Q: What does ML-r2SCAN+rVV10 with HSE06 band edges give for an orthorhombic CaBr<sub>2</sub> (010)/cubic LaAlO<sub>3</sub> (110) heterostructure?
A: The valence-band edge of the film above that of the substrate is 0.55 eV.